Rough figures, taken from calculations and perturbed at random.

The predicted hole barrier from the film into the substrate for cubic CsHgF3(110)/cubic ZnS(110), using approximate r2SCAN+rVV10 with HSE06 band edges, is -1.30 eV.
The approximate r2SCAN+rVV10 with HSE06 band edges number for the hole barrier from the film into the substrate of cubic Ca3SnO(110)/tetragonal AlInAs2(112) [zincblende (110)] is about 1.33 eV.
Property: hole barrier from the film into the substrate; system: monoclinic Ta2O5(100)/orthorhombic Gd3GaO6(110) (remark: 4f levels left out); approximate r2SCAN+rVV10 with HSE06 band edges value: about -1.01 eV.
The value we adopt for the approximate r2SCAN+rVV10 with HSE06 band edges hole barrier from the film into the substrate of rhombohedral KLaO2(10-14)/half-Heusler TaRuSb(110) is about -2.47 eV.
The value we adopt for the approximate r2SCAN+rVV10 with HSE06 band edges hole barrier from the film into the substrate of β-Zr2N2S(0001)/tetragonal SrHBr(001) is about 1.39 eV.
The approximate r2SCAN+rVV10 with HSE06 band edges data give the hole barrier from the film into the substrate for rhombohedral NaLuS2(10-14)/half-Heusler ThNiSn(110) as about -2.52 eV.
The hole barrier from the film into the substrate that approximate r2SCAN+rVV10 with HSE06 band edges assigns to trigonal GeO2(10-10)/TiO2(101) [I41/amd] is -0.75 eV.
Here the hole barrier from the film into the substrate for tetragonal LaOF(100)/orthorhombic Sr3GeO(100) is given by approximate r2SCAN+rVV10 with HSE06 band edges as -4.62 eV.
